formula, method, hole barrier from the film into the substrate [eV]
ceria(110)/scandium(III) selenide (001) heterojunction, ML-r²SCAN+rVV10 with HSE06 band edges, -2.4
CaZn2As2(10-11)/tungsten diselenide (0001) heterojunction, ML-r²SCAN+rVV10 with HSE06 band edges, 1.2